Q: What does ML-r2SCAN meta-GGA give for tetragonal O₂Zn₃ (space group I4/mmm)?
A: The formation energy is -1.16 eV/atom.

Task: estimate the ML-r2SCAN+U result for trigonal Ag₆Fe₆Mg₁₁F₄₅ (space group P31m).
Answer: formation energy -2.93 eV/atom